Wherever a method is named below, the value is a machine-learned estimate of what it would give, not a calculation or measurement. Some random noise has been added.

With surrogate r2SCAN, the segregation energy (best interface site versus semiconductor bulk, negative values favour pile-up) for a single Sc interstitial at the plane of contact between VN and Si(110) (remark: an idealized interface) is about -1.06 eV.
Next is W(110) on polar orthorhombic hafnia-type HfO2(210) with 0.73 ML of H where the two meet (remark: this method failed a lab check: a work of adhesion's change between two substrates), where surrogate r2SCAN+rVV10 puts the relaxed work of separation (impurity left on the energetically preferred surface) at 1.4 J/m2.
For the interfacial work of separation (both surfaces relaxed, impurity retained by the one that binds it more strongly) of Ag(111)/Ta-ended ε-TaN-type TaN(0001) with C impurities at 1.3e15 cm⁻² between film and substrate (remark: this method has passed no lab check, and failed one on pairs that react), surrogate r2SCAN+rVV10 yields about 1.19 J/m2.
With surrogate r2SCAN, the relaxed work of adhesion for the Ag(111)/rock salt-type TaN(001) boundary decorated with a sheet density of 2.8e14 H atoms per cm² (remark: not checked against measurements) is about 0.70 J/m².
Estimated binding energy (drop in energy from two distant neutral defects to one neutral pair) for one F atom in an interstitial position and the vanadium interstitial side by side in rutile TiO2 (surrogate HSE06): 3.65 eV.
Turning to an interstitial Ni atom trapped by a single Te4V defect in germanium (remark: all defects neutral), the surrogate HSE06 stepwise interstitial binding energy amounts to about 1.3 eV.
In the case of a vacancy with one Sn on neighbouring lattice sites in Ge after capturing the Au_i defect, the incremental binding energy (separate cluster and interstitial minus the combined complex, all neutral) from surrogate HSE06 is about 3.7 eV.
What does surrogate r2SCAN give for the energy of segregation (dopant at the optimal interface site minus dopant in the semiconductor) of an interface between ScB2 and Si(001) containing Te at a site normally held by Si (remark: an idealized interface)? about -2.0 eV.
Result for substitutional P at the SiGe(110) face beneath a layer of IrGa (relaxed from COD 1523837) (remark: an idealized interface), surrogate r2SCAN level, interface segregation energy (referenced to the dopant inside the semiconductor, negative if the best interface site attracts it): about -1.1 eV.
Surrogate r2SCAN interfacial dopant segregation energy for B on a host lattice site in the interfacial region of amorphous Dy0.6Hf0.4O1.7/SiGe3(001) (remark: an idealized interface; a learned potential made the glass): about -0.3 eV.
The predicted association energy (energy released on pairing, with all species neutral) for a single Al interstitial and vanadium at an interstitial site side by side in BAs (F-43m), using surrogate HSE06, is 1.01 eV.
